crystal & space group & functional & remark & result \\
\hline
cubic YB$_{6}$(110)/wurtz-stannite Cu$_{2}$HgSiSe$_{4}$(010) & - & ML-r2SCAN+rVV10 with HSE06 band edges & this method failed a lab check & E$_{c}$ − E$_{F}$ at the interface 0.14 eV \\
intermetallic Mg$_{8}$NiZn$_{3}$ & P6$_{3}$mc & ML-DFT-r2SCAN & - & shear modulus 29.7 GPa \\
Ti$_{4}$C$_{3}$N & C2/m & ML-DFT-HSE06 & - & estimated bandgap energy 0.00 eV \\
NaRhO$_{2}$ (sodium rhodium oxide) & R$\bar{3}$m & ML-DFT-r2SCAN & - & high-frequency dielectric constant 5.89 \\
bilayer NbCl$_{3}$ & - & ML-r2SCAN+rVV10 & this method failed a lab check & separation work 0.208 J/m2 \\
cubic MgAu(100)/cubic KCl(100) & - & ML-r2SCAN+rVV10 with HSE06 band edges & this method failed a lab check & E$_{c}$ − E$_{F}$ at the interface 2.08 eV \\
Pd(Au) alloy at 550 K & - & ML-DFT-r2SCAN & - & free energy change per solute atom on segregation from the bulk to grain boundaries -0.16 eV \\
Li$_{8}$PdO$_{6}$ (lithium palladium oxide) & R$\bar{3}$ & ML-DFT-r2SCAN & - & ε(0) 10.5 \\
zirconyl fluoride & Pca2$_{1}$ & ML-DFT-HSE06 & - & high-frequency dielectric constant 3.23 \\
La$_{2}$Rh$_{4}$BP$_{3}$ & C2 & ML-r2SCAN, quasi-harmonic to first order & - & direction-averaged linear expansion coefficient α$_{L}$(300 K) computed with the r2SCAN functional 9.3 ×10⁻⁶ K⁻¹ \\
La3BRh2C2Cl5 & Cmc21 & ML-DFT-r2SCAN & - & formation energy -1.62 eV atom⁻¹ \\
glassy 64P$_{2}$O$_{5}$-20B$_{2}$O$_{3}$-10In$_{2}$O$_{3}$-6Ga$_{2}$O$_{3}$ (mol%) & - & ML-r2SCAN+rVV10 & a learned potential made the glass & modulus of elasticity 52.3 GPa \\